Surrogate-model predictions

[ML-r²SCAN+rVV10] CrB4 (100)/Cr3C2 (001) junction: work of separation = 6.84 J/m²
[ML-r²SCAN+rVV10] SrBi2O4 (100)/SiB3 (010) junction: work of separation = 0.98 J/m²
[ML-r²SCAN+rVV10] Nb2C (100)/BiTi8O7 (010) junction: work of separation = 2.94 J/m²
[ML-r²SCAN+rVV10] NiAl (110)–B-terminated rhombohedral MoB2-structured MoB2 (0001) interface (remark: this method has passed no lab check, and failed one on pairs that react): work of separation = 3.29 J/m²
[ML-r²SCAN+rVV10] Pm-3n Nb3Te(110) on P63/mmc Ti(0001): work of separation = 4.57 J/m²
[ML-r²SCAN+rVV10] Fm-3m PbTe(100) on P42/mmc PtS(101): work of separation = 0.95 J/m²
[ML-r²SCAN+rVV10] P63/mmc Mg(0001) on Pnma GdGaO3(001) (remark: this method failed a lab check: work of separation): work of separation = 1.37 J/m²
[ML-r²SCAN+rVV10] Al (111)/Ti5Al2C3 (0001) junction: work of separation = 3.69 J/m²
[ML-r²SCAN+rVV10] Pt (100)/YGe (111) junction: work of separation = 4.15 J/m²
[ML-r²SCAN+rVV10] hexagonal Co (0001)/ScS (100) junction: work of separation = 2.02 J/m²
[ML-r²SCAN+rVV10] Pt (111)/Ag (110) junction: work of separation = 2.79 J/m²
[ML-r²SCAN+rVV10] Zr3O (0001)/MnAl (001) junction: work of separation = 3.92 J/m²